Estimates from a network trained on simulations for possibly hypothetical materials (not simulated directly).

ML-r2SCAN with HSE06 band edges run on RhSi/diamond(110) interface (remark: this method failed a lab check) finished: n-SBH = 4.38 eV